Q: What does ML-PBE0 give for the Nb_Al defect in aluminium nitride (P6₃mc, no. 186) (remark: further charges may be stable)?
A: The (0/1-) thermodynamic transition level above the valence band edge is 5.35 eV.

Q: What does ML-HSE06 hybrid DFT give for interstitial Nb in Li3NbS4 (P-43m) (remark: further charges may be stable)?
A: The (0/1-) thermodynamic transition level above the valence band edge is 3.49 eV.